Source of all values: a machine-learned model estimating the named method's output, not calculations or measurements. Some random noise has been added.

Our surrogate DFT (r2SCAN) estimate of the relaxed work of adhesion for W (110) on ZrN (001) (rock salt structure) with H impurities at 2.4e14 cm⁻² between them (remark: not checked against measurements) is 2.2 J m-2.
The table lists the surrogate hybrid DFT (HSE06) binding energy of the complex (neutral defects, positive means attraction) for a complex of a P-for-O substitution and a F-for-O substitution in sinoite (N<sub>2</sub>OSi<sub>2</sub>) as 3.6 eV.
System: Ta (110) on TiSi₂ (010) (C54 structure) with 0.19 ML of Cl between them (remark: not checked against measurements); functional: surrogate DFT (r2SCAN); relaxed separation energy per unit area: 2.4 J m-2.
For a pair made of a rhenium substitutional on germanium and a boron substitutional on germanium (ReGe–BGe) in zinc-blende SiGe (chemically ordered alloy), surrogate hybrid DFT (HSE06) gives the binding energy (positive if they attract) (between neutral defects) as about 0.10 eV.
[surrogate DFT (r2SCAN)] The segregation energy (dopant energy at the best interface site minus that inside the semiconductor) for a substitutional Sn atom at the interface between Ta₅Sb₄ (relaxed from COD 2008329) and Ge (111) (remark: an idealized interface) is about -0.41 eV.
Estimated relaxed separation energy per unit area for Fe (110) on PtCoO₂ (112̄0) (delafossite structure) with a sheet density of 8.7e14 Mg atoms per cm² trapped beneath the film (remark: this method has passed no lab check, and failed one on pairs that react) (surrogate r2SCAN+rVV10): 3.09 J m-2.
Surrogate DFT (r2SCAN) interface segregation energy (lowest-energy interface site minus semiconductor bulk site) for interstitial Mn at the SrGe/Si (110) interface (remark: an idealized interface): -1.55 eV.
Note on Al on Ge's site next to Mo on Ge's site in diamond-cubic Ge (Fd-3m): E_bind (neutral defects, energy released on pairing) with surrogate hybrid DFT (HSE06) is about -0.1 eV.
As for a single Sc interstitial at the interface of Ge (100) with an overlayer of Ta (bcc) (remark: an idealized interface), the dopant segregation energy (positive if the dopant prefers the semiconductor interior to every interface site) with surrogate DFT (r2SCAN) comes out at -2.4 eV.
The surrogate hybrid DFT (HSE06) result for the incremental interstitial binding energy of the defect in Ge (germanium) made by adding one Co atom in an interstitial position to a dopant-vacancy complex of composition CV (remark: all defects neutral) is 4.12 eV.
The capture energy (drop in energy on adding one neutral interstitial to the neutral cluster) for a vacant site bordered by three Te in substitutional positions in Si (silicon) with an extra Cu atom between lattice sites attached, according to surrogate hybrid DFT (HSE06), is 2.0 eV.
The predicted segregation energy (energy change on moving the dopant from inside the semiconductor to its most stable interface site) for the Pd interstitial at the Si (110) face beneath a layer of ScGe (CrB type) (remark: an idealized interface), using surrogate DFT (r2SCAN), is -2.0 eV.
For Si on Ge's site next to interstitial Pd in diamond-cubic Ge (Fd-3m), the surrogate hybrid DFT (HSE06) binding energy (positive if they attract) (between neutral defects) is -0.2 eV.
Modelling As on S's site next to interstitial Ru in zinc-blende ZnS (F-43m) with surrogate hybrid DFT (HSE06), one finds that the pairing energy for neutral defects (positive means attraction) is 3.46 eV.
Note on the Pt (111)/Li₂O (111) (antifluorite structure) interface after the addition of an amount of Cl equivalent to 0.22 ML (remark: not checked against measurements): work of separation (relaxed separated slabs minus the joined interface, per unit area, with the impurity on its preferred side) with surrogate DFT (r2SCAN) is 0.1 J m-2.
System: Sn on the Si sublattice at the NbGe₂/Si (110) interface (remark: an idealized interface); functional: surrogate DFT (r2SCAN); best-site segregation energy: -0.4 eV.
Modelling Pd₂Si (101̄1) (Fe2P structure) coated with Ta (110), with 1.00 ML of Cl at the boundary (remark: not checked against measurements) with surrogate DFT (r2SCAN), one finds that the relaxed interfacial work of separation is 0.27 J m-2.
